{"compound": "UPd2Cs2Se4", "space_group": "C2/m", "method": "ML-HSE06", "predicted E_g [eV]": 0.05}
{"compound": "Al19Ga5Ta7", "space_group": "R-3", "method": "ML-DD-r²SCANH with spin-orbit coupling", "predicted E_g [eV]": 0.32}
{"compound": "As2PC2NO4F4", "space_group": "P2_1/c", "method": "ML-HSE06", "predicted E_g [eV]": 5.56}
{"compound": "GdNbBr8", "space_group": "Cmcm", "method": "ML-evGW0", "predicted E_g [eV]": 3.26}
{"compound": "MgAl6Zn4SiP2N14", "space_group": "P-421m", "method": "ML-HSE06+D3", "predicted E_g [eV]": 4.17}
{"compound": "AgIn(HfO3)2", "space_group": "R-3", "method": "ML-G0W0 with spin-orbit coupling", "predicted E_g [eV]": 4.03}
{"compound": "CuKCsAs", "space_group": "Cmcm", "method": "ML-HSE06", "predicted E_g [eV]": 1.69}
{"compound": "HfTiN", "space_group": "P3m1", "method": "ML-HSE06", "predicted E_g [eV]": 0.00}
{"compound": "TlMnAl3Ti4O16", "space_group": "P1", "method": "ML-GW (G0W0 from r²SCAN)", "predicted E_g [eV]": 3.49}
{"compound": "WMgZn2O6", "space_group": "C2/m", "method": "ML-HSE06", "predicted E_g [eV]": 4.16}
{"compound": "AuBa2P", "space_group": "Cmcm", "method": "ML-HSE06", "predicted E_g [eV]": 0.25}
{"compound": "La4NiN2", "space_group": "P21/m", "method": "ML-HSE06", "predicted E_g [eV]": 0.00}
{"compound": "Ga4Ge3SiS4", "space_group": "R3", "method": "ML-HSE06", "predicted E_g [eV]": 1.75}
{"compound": "Tl8SeSBr4", "space_group": "I-4", "method": "ML-HSE06", "predicted E_g [eV]": 1.86}
{"compound": "Rb4RhSe5", "space_group": "C2", "method": "ML-HSE06", "predicted E_g [eV]": 0.99}
{"compound": "WZnF6", "space_group": "P-1", "method": "ML-HSE06", "predicted E_g [eV]": 2.12}